{"compound": "amorphous SnTeSe (atomic ratio Sn:Te:Se = 24:68:8)", "method": "ML-r²SCAN with HSE06's shift", "remark": "a learned potential made the glass; this method failed a lab check", "estimated Tauc gap [eV]": 0.32}
{"compound": "amorphous GeAsSbTe (atomic ratio Ge:As:Sb:Te = 14:19:44:23)", "method": "ML-r²SCAN with HSE06's shift", "remark": "a learned potential made the glass; this method failed a lab check", "estimated Tauc gap [eV]": 0.31}